ML estimates for real and hypothetical materials (not simulated directly).

formula; functional; remark; barrier height Φ_Bp [eV]
ErSi/Ge(111); ML-r²SCAN with HSE06 band edges; "this method failed a lab check; 4f levels left out"; 0.2
LaIr5 on Si(001); ML-r²SCAN with HSE06 band edges; this method failed a lab check; 0.6